# Machine-learning estimates for real and hypothetical materials (not simulated directly)

Calculations on GdCoSi (Pnma, no. 62) with ML-r2SCAN, quasi-harmonic to first order yield a r2SCAN-calculated average linear thermal expansivity at T = 300 K of 10.8 ppm/K.
Calculations on Mn4Te3Pd20S9 (C2/m, no. 12) with ML-DFT (r2SCAN) yield a ΔEf of -0.45 eV/atom.
Calculations on the (10-3) face of Mg2Cu(PO4)2 (C2/m, no. 12) (from the bulk band edges) with ML-DFT (r2SCAN) yield an E_vac − E_VBM of 7.23 eV.
With ML-r2SCAN+rVV10 with HSE06 band edges, we obtain for K(110) on Al2O3(11−20) (corundum structure) an electron injection barrier of 2.00 eV.
With ML-DD-RSH-CAM, we obtain for a Si-on-As substitution in Ba2SrAs4 (Fdd2, no. 43) (remark: further charges may be stable) an acceptor ionization energy (0/−) of 0.83 eV.
Calculations on TaRuRh6 (P4/mmm, no. 123) with ML-DFT (r2SCAN) yield an ωp of 5.48 eV.
Calculations on two-layer CrSbS4 with ML-r2SCAN+rVV10 (remark: this method failed a lab check) yield a work of separation W_sep of 0.272 J/m^2.
Calculations on a PtPb4 contact on GaN(10-10) with ML-r2SCAN with HSE06 band edges (remark: this method failed a lab check) yield an electron injection barrier of 1.28 eV.
With ML-r2SCAN+rVV10 with HSE06 band edges, we obtain for an Ag monovacancy in BaAg2SnS4 (Cm, no. 8) (remark: further charges may be stable) an acceptor ionization energy (0/−) of 0.05 eV.
With ML-DFT (r2SCAN), we obtain for the (100) face of LaAl2SnGe (P4/nmm, no. 129) a WF of 3.88 eV.
With ML-r2SCAN+D3, we obtain for glassy Se-Ge-S-Al (17 at.% Ge, 14 at.% S and 7 at.% Al, balance Se) (remark: a learned potential made the glass) a ΔE_form of -0.20 eV/atom.
With ML-r2SCAN, from the Fermi surface, we obtain for Ba4Zr4Nb4CdNi3O24 (P3m1, no. 156) a mean plasma energy ħω_p of 1.13 eV.
Calculations on FeRh3O6 (R3, no. 146) with ML-r2SCAN+U, with PBEsol+U's ε∞ yield a static εr of 20.7.
With ML-DFT (r2SCAN), we obtain for Ta2GaAl (P4mm) a bulk resistivity at room temperature of 20.0 μΩ-cm.
Calculations on BaTiTeO6 (I4_1/amd, no. 141) with ML-G0W0 with spin-orbit coupling yield an estimated band gap of 4.71 eV.
With ML-r2SCAN and HSE06, we obtain for BaMo(TeO3)2 (C2/c, no. 15) an electronic contribution to the dielectric constant of 4.11.